Estimates from a network trained on simulations for known or invented materials (not first-principles results)

Formula  Symmetry  Theory  Result
monoclinic CuCo2Cr19S34  C2/m  ML-r2SCAN meta-GGA  density 3.92 g/cm³
Nb(110) on TiSi2(010) (C54 structure)  -  ML-r2SCAN+rVV10  spacing 1.78 Å
tetragonal MnSrNd2O6  I-4  ML-r2SCAN+U  vibrational free energy (1000 K) -254 meV/atom
monoclinic NbTmH7  P21/m  ML-r2SCAN meta-GGA  states at Fermi level 0.127 per eV per atom